# ML estimates for materials that may not exist (not calculations)

| compound | theory | remark | density (d) [g/cm3] |
|---|---|---|---|
| non-crystalline Ag$_{0.33}$W$_{0.09}$Se$_{0.58}$ | ML-r²SCAN+rVV10 | a learned potential made the glass | 6.8 |
| non-crystalline hafnium silicon aluminum oxynitride (Si/(Hf+Si+Al) = 0.09, Al/(Hf+Si+Al) = 0.07, N/(N+O) = 0.5) | ML-r²SCAN+rVV10 | a learned potential made the glass | 9.2 |
| a-Zr$_{0.79}$Ir$_{0.17}$Ti$_{0.04}$ | ML-DFT-r2SCAN | a learned potential made the glass | 8.3 |
| amorphous Ga34Si18As15Se33 | ML-r²SCAN+rVV10 | a learned potential made the glass | 4.5 |
| non-crystalline silicon boron phosphorus oxynitride (B/(Si+B+P) = 0.17, P/(Si+B+P) = 0.07, N/(N+O) = 0.2) | ML-r²SCAN+rVV10 | a learned potential made the glass | 2.3 |
| amorphous Cu77Sr23 oxynitride with 38% N | ML-r²SCAN+rVV10 | a learned potential made the glass | 5.1 |
| amorphous La60Zr21Lu19 oxide | ML-r²SCAN+rVV10 | a learned potential made the glass | 6.6 |
| a-Ni$_{0.39}$Ti$_{0.29}$Al$_{0.21}$P$_{0.11}$ | ML-DFT-r2SCAN | a learned potential made the glass | 5.7 |
| amorphous Fe40Co39P13B8 | ML-DFT-r2SCAN | a learned potential made the glass | 7.6 |
| a-Co$_{0.53}$K$_{0.2}$B$_{0.27}$ | ML-DFT-r2SCAN | a learned potential made the glass | 5.1 |
| non-crystalline Zn$_{0.41}$La$_{0.39}$Zr$_{0.11}$Ti$_{0.09}$O$_{1.395}$ | ML-r²SCAN+rVV10 | a learned potential made the glass | 5.8 |
| amorphous Hf49Pt39Si12 oxide | ML-r²SCAN+rVV10 | a learned potential made the glass | 8.1 |